Machine-learning estimates, not calculations

- diamond cubic Si, cobalt–chromium complex (Co_i–Cr_i): surrogate HSE06 complex binding energy ((Co_i–Cr_i)^0 from Co_i^0 + Cr_i^0, positive means attraction) 0.58 eV
- α-Al2O3 in R-3c, Cu on Al's site next to Ge on Al's site: surrogate HSE06 complex binding energy ((Cu_Al–Ge_Al)^+2 from Cu_Al^+1 + Ge_Al^+1, positive means attraction) -0.18 eV
- cuprite (Cu2O), arsenic–gallium complex (As_Cu–Ga_Cu): estimated HSE06 complex binding energy (neutral defects, positive means attraction) 0.22 eV
- HfSiO4 in I41/amd, Na on Hf's site next to Ti on Hf's site: estimated HSE06 complex binding energy (neutral defects, positive means attraction) 0.35 eV
- quartz (SiO2) in P3221, fluorine–beryllium complex (F_O–Be_i): estimated HSE06 complex binding energy ((F_O–Be_i)^-1 from F_O^-1 + Be_i^0, positive means attraction) 0.7 eV
- monoclinic HfO2, fluorine–lithium complex (F_i–Li_i): ML-predicted HSE06 complex binding energy ((F_i–Li_i)^-2 from F_i^-1 + Li_i^-1, positive means attraction) 0.16 eV
- diamond-cubic Ge in Fd-3m, nitrogen–chromium complex (N_Ge–Cr_i): ML-HSE06 complex binding energy ((N_Ge–Cr_i)^0 from N_Ge^-1 + Cr_i^+1, positive means attraction) 1.67 eV
- zinc-blende GaP in F-43m, Be on Ga's site next to interstitial N: estimated HSE06 complex binding energy (neutral defects, positive means attraction) 1.51 eV
- cassiterite (SnO2), aluminum–sodium complex (Al_Sn–Na_i): estimated HSE06 complex binding energy ((Al_Sn–Na_i)^0 from Al_Sn^-1 + Na_i^+1, positive means attraction) 0.72 eV
- 3C-SiC in F-43m, interstitial Fe next to interstitial Mn: ML-HSE06 complex binding energy ((Fe_i–Mn_i)^+2 from Fe_i^+1 + Mn_i^+1, positive means attraction) 0.35 eV
- monoclinic ordered Hf0.5Zr0.5O2 in Pc, calcium–vacancy complex (Ca_Zr–V_Hf), alloy in an ordered configuration: ML-estimated HSE06 complex binding energy ((Ca_Zr–V_Hf)^-3 from Ca_Zr^-2 + V_Hf^-1, positive means attraction) 0.32 eV
- wurtzite GaN, scandium–silicon complex (Sc_Ga–Si_N): surrogate HSE06 complex binding energy (neutral defects, positive means attraction) 0.01 eV
- wurtzite AlN, oxygen–oxygen complex (O_N–O_N): surrogate HSE06 complex binding energy (n-type limit, EF = Ec, positive means attraction) 0.33 eV
- MgO in Fm-3m, La on Mg's site next to N on O's site: surrogate HSE06 complex binding energy ((La_Mg–N_O)^0 from La_Mg^+1 + N_O^-1, positive means attraction) 0.66 eV
- rutile GeO2 in P42/mnm, C on O's site next to Si on Ge's site: surrogate HSE06 complex binding energy ((C_O–Si_Ge)^-1 from C_O^-1 + Si_Ge^0, positive means attraction) -0.15 eV
- monoclinic ZrO2 in P21/c, beryllium–silicon complex (Be_Zr–Si_Zr): ML-predicted HSE06 complex binding energy ((Be_Zr–Si_Zr)^-3 from Be_Zr^-2 + Si_Zr^-1, positive means attraction) 0.37 eV
- diamond (C), Mn on C's site next to interstitial C: ML-estimated HSE06 complex binding energy ((Mn_C–C_i)^0 from Mn_C^0 + C_i^0, positive means attraction) 4.41 eV
- tungstenite (WS2) in P63/mmc, titanium–tungsten complex (Ti_W–W_i): ML-HSE06 complex binding energy ((Ti_W–W_i)^0 from Ti_W^-2 + W_i^+2, positive means attraction) 2.62 eV
- monoclinic Ga2O3, chlorine–scandium complex (Cl_O–Sc_Ga): ML-estimated HSE06 complex binding energy ((Cl_O–Sc_Ga)^+1 from Cl_O^+1 + Sc_Ga^0, positive means attraction) -0.13 eV
- zinc-blende ZnSe in F-43m, F on Se's site next to a vacancy of Se: ML-predicted HSE06 complex binding energy (EF = Ev + Eg/2, positive means attraction) 0.06 eV
- beta-Si3N4 in P63/m, As on N's site next to Hf on Si's site: ML-estimated HSE06 complex binding energy ((As_N–Hf_Si)^+2 from As_N^+2 + Hf_Si^0, positive means attraction) 0.81 eV
- zinc-blende Si0.5Ge0.5, zirconium–potassium complex (Zr_Si–K_i), alloy in an ordered configuration: ML-estimated HSE06 complex binding energy (EF = Ev + Eg/2, positive means attraction) 0.19 eV
- c-BAs, hafnium–chlorine complex (Hf_B–Cl_i): ML-estimated HSE06 complex binding energy (EF = Ev + Eg/2, positive means attraction) 0.8 eV
- InGaZnO4 in P2/m, vacancy of Ga next to a vacancy of Zn, an ordered alloy: ML-estimated HSE06 complex binding energy ((V_Ga–V_Zn)^-1 from V_Ga^0 + V_Zn^-1, positive means attraction) 1.05 eV